# Neural-network predictions for possibly hypothetical materials (not calculations)

monoclinic Sr₃Al₂N₄ (C2/c, monoclinic); ML-r2SCAN meta-GGA; effective mass (holes): 1.4 mₑ
orthorhombic Ca₈La₄Zn₃CrO₂₀ (Cmc2₁, orthorhombic); ML-r2SCAN meta-GGA; effective mass (holes): 4 mₑ
Cs8H2Br4S2 (C2/c); ML-r2SCAN+rVV10; effective mass (holes): 13 mₑ
monoclinic Ca₂CrSnO₆ (P2₁/c, monoclinic); ML-r2SCAN+U; effective mass (holes): 6 mₑ
tetragonal Ba₈Ra₄As₆O₃ (I4̄2d, tetragonal); ML-r2SCAN+rVV10; effective mass (holes): 0.6 mₑ
hexagonal Zn₂TiON₂ (P6₃mc, hexagonal); ML-r2SCAN meta-GGA; effective mass (holes): 1.6 mₑ
orthorhombic CsNaMoCl₆ (Pmmn, orthorhombic); ML-r2SCAN+U+rVV10; effective mass (holes): 7 mₑ
orthorhombic HoOBr (holmium oxybromide) (Pmmn, orthorhombic); ML-r2SCAN+rVV10, averaged at 300 K; mean hole effective mass m_h*: 1.5 mₑ
monoclinic BaSbNbO₆ (C2, monoclinic); ML-r2SCAN meta-GGA; effective mass (holes): 4 mₑ
hexagonal YAl₃C₃ (P6₃/mmc, hexagonal); ML-r2SCAN meta-GGA; effective mass (holes): 0.4 mₑ
rhombohedral YAl₃N₄ (R3, rhombohedral); ML-r2SCAN meta-GGA; effective mass (holes): 4 mₑ
K4Hg(NH2)6 (R-3c); ML-r2SCAN meta-GGA; effective mass (holes): 5 mₑ